# ML estimates (not first-principles results)

With ML-r2SCAN on a learned potential's paths, we obtain for O vacancy hopping in Na$_{4}$Ca$_{2}$O [P$\bar{3}$m1] (path: the easiest) an E$_{m}$ of 1.8 eV.